{"compound": "monoclinic CaAl2CO6", "space_group": "C2/c", "method": "ML-r2SCAN", "r²SCAN bandgap excluding SOC [eV]": 5.36}
{"compound": "CaY4BeO8", "space_group": "Fd-3m", "method": "ML-r2SCAN", "r²SCAN bandgap excluding SOC [eV]": 4.19}
{"compound": "tetragonal K3Pa(O2)4", "space_group": "I-42m", "method": "ML-r2SCAN", "r²SCAN bandgap excluding SOC [eV]": 3.04}
{"compound": "triclinic C20H12FeN8Pt", "space_group": "P-1", "method": "ML-r2SCAN", "r²SCAN bandgap excluding SOC [eV]": 1.65}
{"compound": "tetragonal ordered Mg2Ge0.5Si0.5", "space_group": "P4/mmm", "method": "ML-r2SCAN", "r²SCAN bandgap excluding SOC [eV]": 0.37}
{"compound": "orthorhombic Ag2HgSBr2", "space_group": "Cmc21", "method": "ML-r2SCAN", "r²SCAN bandgap excluding SOC [eV]": 1.63}
{"compound": "Ca2PaNpO8", "space_group": "P2/m", "method": "ML-r2SCAN", "r²SCAN bandgap excluding SOC [eV]": 0.91}
{"compound": "monoclinic Rb2Tl14Se23", "space_group": "C2/c", "method": "ML-r2SCAN", "r²SCAN bandgap excluding SOC [eV]": 0.80}
{"compound": "Ba4(HSeO4)(HSO4)3", "space_group": "P1", "method": "ML-r2SCAN", "r²SCAN bandgap excluding SOC [eV]": 5.22}
{"compound": "tetragonal Cs19NaCd3Pb2Br30", "space_group": "I41/a", "method": "ML-r2SCAN", "r²SCAN bandgap excluding SOC [eV]": 3.90}
{"compound": "BiCuS2", "space_group": "R-3m", "method": "ML-r2SCAN", "r²SCAN bandgap excluding SOC [eV]": 0.96}
{"compound": "K2SbO4", "space_group": "P21/c", "method": "ML-r2SCAN", "r²SCAN bandgap excluding SOC [eV]": 2.95}
{"compound": "RaSr2MoN4", "space_group": "P-1", "method": "ML-r2SCAN", "r²SCAN bandgap excluding SOC [eV]": 2.33}
{"compound": "monoclinic BaGeO2(SO4)", "space_group": "P21", "method": "ML-r2SCAN", "r²SCAN bandgap excluding SOC [eV]": 4.41}
{"compound": "cubic Ba8MnZr7O24", "space_group": "Pm-3m", "method": "ML-r2SCAN", "r²SCAN bandgap excluding SOC [eV]": 2.22}
{"compound": "SrCuScTe3", "space_group": "Pnma", "method": "ML-r2SCAN", "r²SCAN bandgap excluding SOC [eV]": 0.52}